Q: What does ML-r²SCAN give for the (11-20) surface of Y(OH)3 (yttrium(III) hydroxide) in P63/m, No. 176 (from the bulk band edges)?
A: The ionization potential (IP) is 5.81 eV.

Task: estimate the ML-HSE06+SOC result for Ge0.75Si0.25/Sn, coherently strained to (110)-oriented Si0.03Ge0.97 (remark: this method failed a lab check).
Answer: conduction band offset ΔEc (positive if lower in the first layer) -0.18 eV

Task: estimate the ML-r²SCAN result for Au36K35 in Pmm2, No. 25.
Answer: ΔHf -0.34 eV atom⁻¹

Task: estimate the ML-r²SCAN+rVV10 result for C16H16N2 in Cc, No. 9.
Answer: predicted electronic band gap 2.96 eV

Task: estimate the ML-r²SCAN result for a Ca3V/a-HfO2 stack (remark: a learned potential made the glass).
Answer: work per unit area to separate the interface without relaxation 3.02 J/m2

Q: What does ML-r²SCAN+rVV10 give for Ga2CdK5Te3S4 in P-1, No. 2?
A: The static εr is 8.7.

Task: estimate the ML-r²SCAN+rVV10 with HSE06 band edges result for zinc-blende ZnTe(111)B on cubic OsSi(100).
Answer: valence band offset ΔEv (positive if lower in the substrate) -0.52 eV

Task: estimate the ML-r²SCAN result for the C impurity in Mo at T = 650 K.
Answer: GB segregation free energy -2.25 eV

Task: estimate the ML-DD-RSH-CAM result for Co on Mg's site in MgZn3O4 in Cm (remark: further charges may be stable).
Answer: acceptor ionization energy (0/−) 5.16 eV

Task: estimate the ML-r²SCAN result for Au3Rh5ZnY3 in P4/m, No. 83.
Answer: predicted electronic band gap 0.00 eV

Task: estimate the ML-r²SCAN+rVV10 with HSE06 band edges result for TaN(100)/ML ZrSe2 (remark: this method failed a lab check).
Answer: electron injection barrier 0.24 eV

Task: estimate the ML-HSE result for OsCsO4F in C2/m, No. 12.
Answer: predicted electronic band gap 4.19 eV

Task: estimate the ML-r²SCAN+rVV10 result for N27H26O5S in P1, No. 1.
Answer: me* 22.7 m_0

Q: What does ML-r²SCAN on a learned potential's paths give for migration of the Si vacancy in Si2B2O7 in C2/m, No. 12 (ion charge: 1, path: the easiest)?
A: The migration energy is 2.42 eV.

Q: What does ML-HSE give for BaAl2F8 in C2?
A: The ε∞ is 2.06.

Q: What does ML-r²SCAN on a learned potential's paths give for diffusion of interstitial Zn in ZnSr2S3 in Pnma, No. 62 (ion charge: 2, path: the easiest)?
A: The migration energy is 0.59 eV.